ML estimates for known or invented materials.

With ML-r2SCAN, we obtain for In1 O6 Sn1 Ta1 [No. 8] an optical dielectric constant of 4.39.
Calculations on the (11-20) surface of ScNbHf2In2 [R3m] with an ML model of the study of adsorption in HSE06 (starting from r2SCAN's structures) yield a HSE06 adsorption energy of H of -1.32 eV.
Calculations on Gd2 O5 Zr1 [No. 63] with ML-r2SCAN and HSE06 yield a static relative permittivity of 12.7.
Calculations on a NbIr/GaP(100) stack with ML-r2SCAN yield an interfacial energy per unit area (γ_int) of 0.80 J m-2.
With ML-r2SCAN, we obtain for Cu2 Ge2 Pr1 Sr1 [No. 2] an unscreened plasma frequency of 2.80 eV.
With ML-r2SCAN, we obtain for GaIn2As3 [Cc] a lattice contribution to the thermal conductivity at 300 K (directional average, single isotope per element, r2SCAN + BTE) of 15.7 W/mK.
With ML-r2SCAN with HSE06's shift, we obtain for amorphous Si38La35B27 oxide (remark: a learned potential made the glass; this method failed a lab check) an estimated Eg (Tauc) of 6.46 eV.
Calculations on Hf1 O8 S2 [No. 148] with ML-r2SCAN+rVV10 yield an enthalpy of formation of -2.09 eV/atom.